Surrogate-model predictions

Within ML-estimated r2SCAN+rVV10, tetragonal MnO₂(110) on top of cubic GaSb(110) is found to have a work of separation of 1.5 J/m². Within ML-estimated r2SCAN+rVV10, rhombohedral Ni₃S₂(10-11) on top of rhombohedral NiCl₂(0001) (remark: this method failed a lab check: work of separation) is found to have a work of separation of 0.3 J/m². tetragonal Sn(101) on top of orthorhombic Ca₂SnO₄(010) was studied in ML-estimated r2SCAN+rVV10 (remark: this method failed a lab check: work of separation), where its work of separation equals 1.3 J/m². Within ML-estimated r2SCAN+rVV10, cubic ZrIr₃(111) on top of cubic TiRu(111) is found to have a work of separation of 4.4 J/m². hexagonal La(0001) on top of TaN(10-11) [P-6m2] was studied in ML-estimated r2SCAN+rVV10, where its work of separation equals 2.9 J/m². tetragonal NbRu(111) on top of cubic GaAs(110) was studied in ML-estimated r2SCAN+rVV10 (remark: this method failed a lab check: work of separation), where its work of separation equals 2.8 J/m². Within ML-estimated r2SCAN+rVV10, Pu2C3-type Y₂C₃(110) on top of cubic Ag₂O(110) (remark: this method failed a lab check: work of separation) is found to have a work of separation of 4.4 J/m². cubic SrZrO₃(110) on top of monoclinic Cu₂GeS₃(010) was studied in ML-estimated r2SCAN+rVV10, where its work of separation equals 0.9 J/m². cubic Fe(110) on top of hexagonal BaAg₅(0001) was studied in ML-estimated r2SCAN+rVV10, where its work of separation equals 2.5 J/m². bct In(110) on top of L12 NbRh₃(100) was studied in ML-estimated r2SCAN+rVV10, where its work of separation equals 3.4 J/m². Within ML-estimated r2SCAN+rVV10, cubic ZnAl₂O₄(100) on top of trigonal CaMg₂Sb₂(0001) is found to have a work of separation of 1.7 J/m². cubic LiI(100) on top of trirutile MgSb₂O₆(100) was studied in ML-estimated r2SCAN+rVV10, where its work of separation equals 0.5 J/m². face-centered cubic Ni(111) on top of tetragonal NbAs(001) was studied in ML-estimated r2SCAN+rVV10, where its work of separation equals 4.6 J/m². TiSi₂(010) [Fddd] on top of tetragonal Mo₅Ge₃(110) was studied in ML-estimated r2SCAN+rVV10, where its work of separation equals 3.5 J/m². P63/mmc MnSb(10-11) on Fm-3m Ni(111) was studied in ML-estimated r2SCAN+rVV10, where its work of separation equals 3.1 J/m². orthorhombic NiSi(001) on top of hexagonal Nb₂AlC(0001) was studied in ML-estimated r2SCAN+rVV10, where its work of separation equals 4.4 J/m².